| compound | functional | free energy of segregation to grain boundaries [eV] |
|---|---|---|
| Te solute in Ta at 700 K | ML-r²SCAN | -0.94 |
| Cl solute in Ag at 800 K | ML-r²SCAN | -0.47 |
| O in Cu at 700 K | ML-r²SCAN | -0.82 |
| Pb solute in Ru at 550 K | ML-r²SCAN | -1.02 |
| Pd solute in Co at 500 K | ML-r²SCAN | -0.31 |
| Be in Pt at 450 K | ML-r²SCAN | -0.41 |
| Ga solute in Pd at 800 K | ML-r²SCAN | -0.25 |
| S solute in Cu at 650 K | ML-r²SCAN | -0.97 |